orthorhombic Pb$_{3}$Se$_{2}$S in Pnma, No. 62 | ML-DFT-r2SCAN | isotope-pure κ$_{ph}$ at T = 300 K, averaged over directions (BTE, r2SCAN): 0.8 W/mK
tetragonal AgHg$_{2}$ScTe$_{4}$ in I$\bar{4}$2m, No. 121, $\mathrm{V_{Ag}}$ | ML-r2SCAN+rVV10 with HSE06 band edges (remark: further charges may be stable) | (-/0) level relative to the valence band maximum: 0.0 eV
LaSiTe$_{3}$ (2L) | ML-r2SCAN+rVV10 (remark: this method failed a lab check) | interlayer separation energy: 0.26 J/m^2
hexagonal Cr$_{2}$CN in P6$_{3}$/mmc, No. 194 | ML-DFT-r2SCAN | unscreened plasma frequency: 3.4 eV
monoclinic Ba$_{3}$LiAlSb$_{2}$SeO in P2$_{1}$, No. 4 | ML-DFT-HSE06 | high-frequency dielectric constant: 6.9
monoclinic K$_{2}$UPu$_{2}$S$_{6}$ (11$\bar{1}$) in C2/m, No. 12 | ML-r2SCAN+rVV10 | IP: 3.9 eV
Nd2Mo2O7(TeO3)2 in P-31m | ML-DFT-r2SCAN | electron effective mass: 4 m₀
Ba2Ca2MgSi2N6 in C2/c | ML-DFT-r2SCAN | bulk modulus B$_{0}$: 96 GPa
YIn3 on N-terminated diamond(001) | ML-r2SCAN with HSE06 band edges (remark: this method failed a lab check) | Φ$_{Bn}$: 3.4 eV
monoclinic ordered Ga$_{0.5}$Al$_{1.5}$Te$_{3}$ (100) in P2$_{1}$/c, No. 14 | ML-DFT-r2SCAN | IP: 5.5 eV
hexagonal Pd$_{3}$WC$_{4}$ (20$\bar{2}$1) in P6$_{3}$/mmc, No. 194 | ML-DFT-PBEsol | γ$_{surf}$: 2.3 J/m^2
tetragonal Al$_{7}$Zn$_{4}$Ag$_{3}$Te$_{6}$S$_{10}$ in I$\bar{4}$2d, No. 122, $\mathrm{I_{Te}}$ | ML-DFT-HSE06 (remark: further charges may be stable) | (0/+) level relative to the valence band maximum: 2.4 eV
barytocalcite Ba$_{0.5}$Ca$_{0.5}$CO$_{3}$, $\mathrm{Li_{Ca}}$ | ML-r2SCAN with HSE06 band edges (remark: further charges may be stable) | (-/0) level relative to the valence band maximum: 1.5 eV
Ga(010) on Nb$_{2}$O$_{5}$(110) (B-type pentoxide structure) | ML-r2SCAN+rVV10 with HSE06 band edges | Φ$_{Bn}$: 0.7 eV
Ag$_{3}$Hf in contact with Al$_{2}$O$_{3}$, with 7 interfacial O atoms per nm² | ML-DFT-r2SCAN (remark: a learned potential made the glass; this method failed a lab check) | effective work function (EWF): 4.8 eV
rhombohedral PtGaSi (10$\bar{1}$1) in R$\bar{3}$m, No. 166 | ML-DFT-r2SCAN | work function φ: 4.7 eV